Rough figures, taken from calculations and perturbed at random

1. C (Fd-3m), As migration by the interstitial mechanism, diamond-cubic, charge -1: approximate DFT-r2SCAN (remark: The program warned of excitonic_instability at the lowest form or on the highest hop, so an electronic state may not be the lowest; At the highest saddle the closed shell isn't the lowest electronic state; If the spin changes on the way, to 2 unpaired electrons, the barrier in r2SCAN could be as low as 7.31 eV; If the spin changes on the way, to 2 unpaired electrons, the barrier in HSE06 could be as low as 7.57 eV) ΔE$_{m}$ for 3D migration 7.57 eV
2. zinc blende AsGa, vacancy-assisted diffusion of substitutional phosphorus on arsenic sites, -1 charge state: approximate DFT-HSE06 ΔE$_{m}$ for 3D migration 2.61 eV